Rough figures, taken from calculations and perturbed at random

| Formula | Symmetry | Case | Method | Result |
|---|---|---|---|---|
| rutile germanium oxide | P4_2/mnm, tetragonal | (F_{O} + N_{O}) complex | approximate DFT-HSE06 | binding energy (positive if they attract) (between neutral defects) 2.18 eV |
| bixbyite indium sesquioxide | - | (Sn_{In} + H_{i}) complex | approximate DFT-HSE06 | binding energy (positive if they attract) (between neutral defects) -0.37 eV |
| polar orthorhombic hafnium dioxide | - | S interstitial migration, doubly negative | approximate DFT-HSE06 | migration barrier (along [0 0 1]) 0.87 eV |
| beta-gallia | - | (Ge_{Ga} + In_{Ga}) complex | approximate DFT-HSE06 | binding energy (positive if they attract) (Fermi level at the host's own trapped hole's level) -0.32 eV |